Crystal  Space group  Functional  Result
ZnGaAlTiN$_4$  Pc  ML-r2SCAN, quasi-harmonic to first order  r²SCAN orientation-averaged coefficient of linear thermal expansion at room temperature 3.9 ×10⁻⁶ K⁻¹
YFe$_2$P$_2$Pd$_3$Rh$_2$  P2/m  ML-r2SCAN, quasi-harmonic to first order  r²SCAN orientation-averaged coefficient of linear thermal expansion at room temperature 11.6 ×10⁻⁶ K⁻¹
LiAlZn$_2$Te$_3$Se  I$\bar{4}$2m  ML-r2SCAN, quasi-harmonic to first order  r²SCAN orientation-averaged coefficient of linear thermal expansion at room temperature 9.0 ×10⁻⁶ K⁻¹
Fe$_3$Ni$_{20}$B$_6$  Fm$\bar{3}$m  ML-r2SCAN  average linear thermal expansivity at room temperature 10.4 ×10⁻⁶ K⁻¹
SmTa$_{26}$N$_{27}$  P$\bar{3}$m1  ML-r2SCAN, quasi-harmonic to first order  r²SCAN orientation-averaged coefficient of linear thermal expansion at room temperature 5.9 ×10⁻⁶ K⁻¹
Y$_7$ScCoGe$_2$  Cmmm  ML-r2SCAN, quasi-harmonic to first order  r²SCAN orientation-averaged coefficient of linear thermal expansion at room temperature 10.8 ×10⁻⁶ K⁻¹
Ir$_3$SbTe$_2$  P$\bar{3}$m1  ML-r2SCAN, quasi-harmonic to first order  r²SCAN orientation-averaged coefficient of linear thermal expansion at room temperature 11.3 ×10⁻⁶ K⁻¹
HgInSbTe  R3m  ML-r2SCAN+rVV10, quasi-harmonic to first order  r²SCAN orientation-averaged coefficient of linear thermal expansion at room temperature 4.7 ×10⁻⁶ K⁻¹
Be2GaPN4  P3m1  ML-r2SCAN, quasi-harmonic to first order  r²SCAN orientation-averaged coefficient of linear thermal expansion at room temperature 3.7 ×10⁻⁶ K⁻¹
WReCN  P6$_3$/mmc  ML-r2SCAN, quasi-harmonic to first order  r²SCAN orientation-averaged coefficient of linear thermal expansion at room temperature 3.9 ×10⁻⁶ K⁻¹
SnONH  C2/m  ML-r2SCAN+rVV10, quasi-harmonic to first order  r²SCAN orientation-averaged coefficient of linear thermal expansion at room temperature 6.6 ×10⁻⁶ K⁻¹
Ti$_2$V$_3$Zn$_8$Cu$_9$Pd$_2$  C2/m  ML-r2SCAN  average linear thermal expansivity at room temperature 14.2 ×10⁻⁶ K⁻¹